Estimates for ideal, clean interfaces

Calculations on a film of cubic NaBr (100) on cubic Ge (110) with ML-estimated r²SCAN+rVV10 yield a work of separation of 0.21 J/m².

Calculations on Pm-3m PaIr3(100) on Pm-3n Nb3Ge(100) with ML-estimated r²SCAN+rVV10 yield a work of separation of 5.96 J/m².